Surrogate-model predictions for possibly hypothetical materials (not simulated directly).

Q: What does ML-r2SCAN meta-GGA give for ZnAl₂(CN)₄ (space group C2/c, no. 15)?
A: The zero-point energy correction is 108 meV/atom.